According to ML-r2SCAN+rVV10 with HSE06 band edges, Cmce BaSiN2(010) on I-4 ZnAl2Se4(100) has a valence band discontinuity ΔE$_v$ (positive if higher in BaSiN$_2$) of 2.17 eV.
According to ML-r2SCAN+rVV10 with HSE06 band edges, the MoSe$_2$(0001)/Sm$_2$O$_2$S(0001) interface, lattice match 3 (remark: 4f levels left out) has a valence band discontinuity ΔE$_v$ (positive if higher in MoSe$_2$) of 0.57 eV.
At the ML-r2SCAN+rVV10 with HSE06 band edges level, F-43m SiGe(110) on Fd-3m ZnGa2O4(110), fit 2 shows a valence band discontinuity ΔE$_v$ (positive if higher in SiGe) of 3.64 eV.
At the ML-r2SCAN+rVV10 with HSE06 band edges level, the KH(100)/CaGeN$_2$(110) interface shows a valence band discontinuity ΔE$_v$ (positive if higher in KH) of -0.95 eV.
At the ML-r2SCAN+rVV10 with HSE06 band edges level, the Sr$_2$B$_2$O$_5$(001)/SiGe(110) interface shows a valence band discontinuity ΔE$_v$ (positive if higher in Sr$_2$B$_2$O$_5$) of -4.40 eV.
At the ML-r2SCAN+rVV10 with HSE06 band edges level, the Li$_2$ZrF$_6$(10-10)/ZnO$_2$H$_2$(101) interface shows a valence band discontinuity ΔE$_v$ (positive if higher in Li$_2$ZrF$_6$) of -2.97 eV.
At the ML-r2SCAN+rVV10 with HSE06 band edges level, the WSe$_2$(0001)/Ca$_2$SnO$_4$(101) interface shows a valence band discontinuity ΔE$_v$ (positive if higher in WSe$_2$) of 1.22 eV.
At the ML-r2SCAN+rVV10 with HSE06 band edges level, Fm-3m KCl(100) on P63/mmc BaNiO3(11-20) shows a valence band discontinuity ΔE$_v$ (positive if higher in KCl) of -0.36 eV.
According to ML-r2SCAN+rVV10 with HSE06 band edges, F-43m GaSb(110) on R-3c GaF3(01-12) has a valence band discontinuity ΔE$_v$ (positive if higher in GaSb) of 6.48 eV.
According to ML-r2SCAN+rVV10 with HSE06 band edges, the Ge$_2$Sb$_2$Te$_5$(0001)/AgCl(110) interface has a valence band discontinuity ΔE$_v$ (positive if higher in Ge$_2$Sb$_2$Te$_5$) of 0.97 eV.
At the ML-r2SCAN+rVV10 with HSE06 band edges level, the Sb$_2$Te$_3$(0001)/ZnSiO$_3$(110) interface shows a valence band discontinuity ΔE$_v$ (positive if higher in Sb$_2$Te$_3$) of 3.79 eV.
At the ML-r2SCAN+rVV10 with HSE06 band edges level, the Cu$_2$CdSnS$_4$(103)/hexagonal CdSe(10-10) interface shows a valence band discontinuity ΔE$_v$ (positive if higher in Cu$_2$CdSnS$_4$) of 0.51 eV.